crystal; symmetry; functional; remark; estimated energy gap [eV]
Zn4Ca2Rb3KSe8; C2/c; ML-r2SCAN+rVV10; -; 2.3
Lu-Hg-In compound LuHgIn; P-62m; ML-r²SCAN; -; 0.0
Ba8CaZn7As8F8; I-4m2; ML-r2SCANh; -; 1.4
AlSbSe4; P-1; ML-r2SCAN+rVV10; -; 0.9
Sc15PdSi16 (scandium palladium silicide); Cm; ML-r²SCAN; -; 0.0
BaCa11LaAg10Au6; Cmmm; ML-r²SCAN; -; 0.0
LaWN3; C2/c; ML-r²SCAN; -; 2.7
Pu4CN3; I4/mmm; ML-r2SCAN+rVV10; -; 0.0
Ca2FeIr3O12 (calcium iron iridium oxide); R-3m; ML-r²SCAN; -; 0.0
AlPd2Pt9; P321; ML-r²SCAN; -; 0.0
La6ZnSe3Po2; C2/m; ML-r²SCAN; -; 0.0
Sn6Al10Ge9Sb15; P-1; ML-r²SCAN; -; 0.0
HfAs2Se7; P212121; ML-r2SCAN+rVV10; -; 1.2
Cd4Cu2Sn4Ge2Pd3; P4mm; ML-r²SCAN; -; 0.0
KNiMn4; I4/mcm; ML-r²SCAN; -; 0.0
Nb-Rh-Ga compound Nb2Rh5Ga; Pbam; ML-r²SCAN; -; 0.0
Ca5In4Ir3O18 (calcium indium iridium oxide); Pc; ML-r²SCAN; -; 0.1
W-Pd-Cu compound WPd6Cu; P4/mmm; ML-r²SCAN; -; 0.0
Re8SiSn8W7; P321; ML-r²SCAN; -; 0.0
Co-Mn-Zn compound CoMn2Zn3; Cmmm; ML-r²SCAN; -; 0.0
Mg3ScN3 (magnesium scandium nitride); R-3m; ML-r²SCAN; -; 1.7
Ba2UN3 (barium uranium nitride); Cmme; ML-r²SCAN; -; 0.0
CsSb2I7; Fmm2; ML-r2SCAN+rVV10; -; 1.2
Nd2NI3; P-1; ML-PBEsol; 4f levels left out; 2.4